These calculated values have been blurred a little, so none is exact

crystal; symmetry; case; functional; remark; result
monoclinic HfO2; -; 1NN complex of one Si atom in place of a host Hf atom with substitutional Ba on the Hf site; approximate HSE06; the host may rearrange around Ba_Hf–Si_Hf(0); thermodynamic 0/-2 level above the valence band 1.92 eV
monoclinic ZrO2; -; substitutional Ca on the Zr site next to substitutional Nb on the Zr site; approximate HSE06; the host may rearrange around Ca_Zr–Nb_Zr(+1); charge transition level (+1/-1) below the conduction band minimum 4.32 eV
Y2O3; Ia-3; Zr interstitial, q = +4, bixbyite; approximate r2SCAN; "r2SCAN's barrier changed by -0.51 eV from the smaller supercell to the larger, so it may not be converged in the cell's size; In r2SCAN a form with the displaced host atom further from the guest, or the host further rearranged, lies up to 0.5 eV below the lowest compact form"; migration barrier (in all three dimensions) 1.27 eV
α-Al2O3; R-3c; Cl on O's site next to Hf on Al's site; approximate HSE06; -; transition level for +2/+1 relative to the VBM 6.02 eV
3C-SiC; -; nitrogen atom occupying a carbon site next to a V_C vacancy; approximate HSE06; -; binding energy (positive if they attract) (N_C(+1) + v_C(0) → N_C–v_C(+1)) 0.14 eV
bulk hexagonal BN; -; Ar(i), q = 0; approximate r2SCAN; -; migration barrier (within the (0 0 1) plane) 0.38 eV
sinoite (Si2N2O); -; vacancy on the O site paired with the Si vacancy; approximate HSE06; "the host may rearrange around v_O–v_Si(+2); a lower state of v_O–v_Si(+2) may be missing"; thermodynamic charge transition level (+2/0) from the valence band 1.67 eV
wurtzite GaN; -; Al in place of one Ga atom next to substitutional P on the N sublattice; approximate HSE06; -; binding energy when E_F lies at mid-gap -0.57 eV
MgO; Fm-3m; Zr migration by the interstitial mechanism, rock-salt, charge +4; approximate r2SCAN; "1 of the search's elastic bands or relaxations gave no result, which could hide a lower path; r2SCAN's barrier changed by -0.43 eV from the smaller supercell to the larger, so it may not be converged in the cell's size"; migration barrier (in all three dimensions) 3.92 eV
wurtzite AlN; P63mc; S at a N site paired with the N vacancy; approximate HSE06; S_N–v_N(+4) may not be converged; equilibrium binding energy at the valence band's top -1.02 eV
quartz (SiO2); P3221; F at a site normally held by O as a nearest neighbour of As occupying one Si site; approximate HSE06; -; transition level above valence band (0/-2) 7.17 eV
beta-Ga2O3; -; Zn occupying one Ga site in the first coordination shell of the Li_Ga substitutional defect; approximate HSE06; -; neutral complex dissociation energy 0.74 eV
zinc-blende GaAs; -; Ga_As-Ga_As complex; approximate HSE06; -; +1/0 ionization level above the VBM 0.1 eV
InGaZnO4; P2/m; complex of a single Zn atom replacing Ga and the In vacancy at nearest-neighbour separation, an ordered alloy; approximate HSE06; "the host may rearrange around Zn_Ga–v_In(-1); Zn_Ga–v_In can rearrange into a lower defect"; binding energy at E_F = mid-gap 0.19 eV
zinc-blende GaP; -; nearest-neighbor pair of a missing phosphorus atom and sulfur in place of one phosphorus atom; approximate HSE06; "the host may rearrange around S_P–v_P(0); S_P–v_P can rearrange into a lower defect; v_P can rearrange into a lower defect"; neutral-state association energy 1.81 eV
HfZrO4; Pc; Si atom occupying a Hf site beside La replacing a Hf atom, an ordered alloy; approximate HSE06; -; pair binding energy at total charge 0 0.61 eV
zinc-blende ZnSe; -; empty Zn lattice site in the first coordination shell of In substituting for Zn; approximate HSE06; the host may rearrange around In_Zn–v_Zn(+1); location of ε(+1/0) above the valence band edge 0.42 eV
Sc2O3; Ia-3; interstitial Zr atoms carrying total charge +4, bixbyite; approximate r2SCAN; -; kinetic barrier to long-range diffusion (in all three dimensions) 2.75 eV